Machine-learning estimates, not calculations

compound, space group, case, theory, remark, (+/-) transition level below the conduction band [eV]
HfSiO4, I41/amd, C on Hf's site next to P on Si's site, surrogate DFT-HSE06, shallow levels aren't counted, 2.83